# A fitted model's guesses for possibly hypothetical materials (not first-principles results)

We ran ML-r²SCAN+rVV10 on a neutral N vacancy in Hf7WN8 (Fm-3m) (N-rich) and found that its defect formation energy is 1.34 eV.
We ran ML-DFT-r2SCAN on a (11-20)-oriented surface of InN (R-3) and found that its ionization potential is 5.19 eV.